Estimated by a model fitted to DFT

According to ML-HSE06, a complex of Lu in place of one Hf atom and substitutional P on the O sublattice in monoclinic HfO2 (remark: shallow levels aren't counted) has a transition level above valence band (0/-2) of 2.82 eV.
According to ML-HSE06, C on La's site next to a vacancy of O in hexagonal La2O3 (remark: shallow levels aren't counted) has a transition level above valence band (-3/-4) of 4.57 eV.
According to ML-predicted HSE06, the Ti_Mo substitutional defect adjacent to K on the Mo sublattice in 2H-MoS2 (space group P63/mmc) (remark: shallow levels aren't counted) has a 0/-1 thermodynamic level (from VBM) of 0.25 eV.
At the ML-HSE06 level, Ti in place of one Zr atom next to a H_i interstitial in Hf0.5Zr0.5O2 in hafnia's polar orthorhombic form, with Hf and Zr in alternate (001) planes (remark: shallow levels aren't counted) shows a +1/0 thermodynamic level (from VBM) of 3.48 eV.
According to ML-estimated HSE06, a nearest-neighbor pair of Sn on the Zn site and a Mo_Zn substitution in wurtzite ZnO (remark: shallow levels aren't counted) has a transition level above valence band (+4/+3) of 1.05 eV.
At the estimated HSE06 level, Na on In's site next to S on O's site in bixbyite In2O3 (remark: shallow levels aren't counted) shows a E(+2/0) − E_VBM of 1.79 eV.
At the ML-HSE06 level, As on Si's site next to Mn on C's site in 4H-SiC (remark: shallow levels aren't counted) shows a transition level above valence band (+1/0) of 1.57 eV.
At the ML-predicted HSE06 level, a Be atom occupying a C site next to substitutional Ga on the C sublattice in diamond (C) (remark: shallow levels aren't counted) shows a +1/0 thermodynamic level (from VBM) of 0.38 eV.
At the ML-estimated HSE06 level, a complex of Si substituting for Al and a Fe_i interstitial in θ-Al2O3 (space group C2/m) (remark: shallow levels aren't counted) shows a ε(+3/+2) referenced to the valence band edge of 1.56 eV.
According to estimated HSE06, the Na_Cu-P_Cu complex in Cu2O (space group Pn-3m) (remark: shallow levels aren't counted) has an energy of the +2/+1 transition above the valence band top of 0.58 eV.
At the ML-predicted HSE06 level, La on Ge's site next to interstitial C in rutile GeO2 (space group P42/mnm) (remark: shallow levels aren't counted) shows a position of the 0/-1 level above the VBM of 3.35 eV.
According to estimated HSE06, Sc on the Zr sublattice adjacent to the O_i defect in monoclinic ZrO2 (space group P21/c) (remark: shallow levels aren't counted) has an energy of the +1/0 transition above the valence band top of 1.28 eV.
At the ML-HSE06 level, the nearest-neighbour configuration of H at an interstitial site and Y substituting for Ca in fluorite CaF2 (remark: shallow levels aren't counted) shows a transition level above valence band (+2/0) of 5.33 eV.
At the surrogate HSE06 level, a complex of As replacing an O atom and interstitial F in rutile SnO2 (remark: shallow levels aren't counted) shows a location of ε(+5/+4) above the valence band edge of 0.19 eV.
At the estimated HSE06 level, a C_O substitution next to a C atom at an interstitial site in rutile TiO2 (remark: shallow levels aren't counted) shows a transition level above valence band (+4/+2) of 2.32 eV.
According to estimated HSE06, a vacancy of O next to interstitial Li in cubic Y2O3 (space group Ia-3) (remark: shallow levels aren't counted) has a E(+2/+1) − E_VBM of 3.43 eV.
At the ML-estimated HSE06 level, the Zn_Al-Na_i pair in wurtzite AlN (remark: shallow levels aren't counted) shows a thermodynamic +1/0 level above the valence band of 0.34 eV.
According to surrogate HSE06, interstitial Li next to interstitial N in hexagonal GaN (remark: shallow levels aren't counted) has a thermodynamic charge transition level (+2/+1) from the valence band of 1.11 eV.
At the estimated HSE06 level, a complex of Be replacing a Mg atom and Ti on the Mg site in MgO (space group Fm-3m) (remark: shallow levels aren't counted) shows a transition level for 0/-1 relative to the VBM of 6.28 eV.
At the estimated HSE06 level, the V_As defect in the first coordination shell of the Ta_Ga substitutional defect in zinc-blende GaAs (remark: shallow levels aren't counted) shows a +3/+2 level relative to the VBM of 0.07 eV.
At the ML-predicted HSE06 level, the nearest-neighbour pair of a single Si atom replacing O and Sr at a site normally held by Si in α-quartz SiO2 (space group P3221) (remark: shallow levels aren't counted) shows an energy of the +1/0 transition above the valence band top of 3.76 eV.
At the ML-predicted HSE06 level, B on Ga's site next to interstitial Cl in zinc-blende GaSb (remark: shallow levels aren't counted) shows a transition level above valence band (0/-1) of 0.43 eV.
According to ML-estimated HSE06, the Mg_Si-Sn_Si complex in silicon (remark: shallow levels aren't counted) has a 0/-1 thermodynamic level (from VBM) of 0.69 eV.